Properties predicted by machine learning (not first-principles results)

- a-SiO2/a-HfO2 interface with Ac–V oxide interlayer (cation ratio 50:50): ML-r²SCAN (remark: a learned potential made the glass; this method failed a lab check; the HfO2 is largely crystalline) threshold shift -0.407 V
- In5O14As3 (#176), at 300 K: ML-r²SCAN isotopically pure lattice thermal conductivity 1.92 W/(m K)
- PdTa5(131) slab (#65): ML-r²SCAN surface energy 2.52 J/m²
- rubidium silver bismuth chloride(100) slab (#225): ML-r²SCAN surface energy 0.19 J/m²
- KTa0.25Sb0.75O3/LaAl0.5Lu0.5O3 on GdScO3(001): an ML model of a dielectric-dependent hybrid+SOC (remark: this method failed a lab check) hole barrier from the first layer into the second -0.92 eV
- Nb4CN3 (#166): ML-GGA-PBEsol phonon-limited resistivity at 300 K 28.4 μΩ cm
- AuAsS3 (#62): ML-r2SCAN and r2SCAN+rVV10 static dielectric constant 14.8
- Sc3AuN (P3m1): ML-GGA-PBEsol bulk modulus 117 GPa
- As2TeSe2(111) slab (#12): ML-r2SCAN+rVV10 surface energy 0.25 J/m²
- Fe5RhPd4 (Pm): ML-r²SCAN shear modulus 61 GPa
- K2CaSiO4 (R-3m), at 300 K: ML-r2SCAN+U isotopically pure lattice thermal conductivity 2.87 W/(m K)
- InMgPm (#189): ML-r²SCAN phonon-limited resistivity at 300 K 47 μΩ cm